# Neural-network predictions for materials that may not exist (not simulated directly)

compound & symmetry & functional & remark & result \\
\hline
Sr2SeSnO6 & P4/mmm & ML-r2SCAN+U & - & electron mass (in the ab plane) 0.36 m_e \\
Li2BrF3 & P213 & ML-DFT-r2SCAN & - & largest shear d 4.1 pC/N \\
WTiMgSr3O9 & P6_3mc & ML-DFT-r2SCAN & - & largest shear thickness coupling k2 0.5 % \\
YZn2AuO4 & P-3m1 & ML-DFT-r2SCAN & - & minimum lattice thermal conductivity 0.88 W/(m K) \\
V (110) deposited on WO3 (−101) & - & ML-r2SCAN+rVV10 & this method failed a lab check & work of adhesion (at most twice the metal's surface energy) 2.56 J/m² \\
Na2SrBiCl8 & P2/m & ML-r2SCAN+rVV10 shifted to the HSE06 gap & - & birefringence at 589 nm 0.44 \\
CsFeS2 & C2/c & ML-r2SCAN+rVV10 & - & widest phonon gap 42 cm-1 \\
BaTa2V2O11 & R-3m & ML-DFT-r2SCAN & - & Poisson ratio 0.302 \\